Estimated by a model fitted to DFT

| Compound | Method | Remark | W_sep [J m⁻²] |
|---|---|---|---|
| Cu3Au(111)/YB-terminated aluminium diboride-type YB2(11−21) interface | ML-r²SCAN+rVV10 | this method has passed no lab check, and failed one on pairs that react | 2.79 |
| Na3AgO2(110) deposited on SrS(100) | ML-r²SCAN+rVV10 | - | 0.64 |
| Pnma Ir2Si(010) on F-43m LiAlGe(110) | ML-r²SCAN+rVV10 | this method failed a lab check: work of separation | 2.86 |
| V2C(110) deposited on Nb5Se4(110) | ML-r²SCAN+rVV10 | - | 2.86 |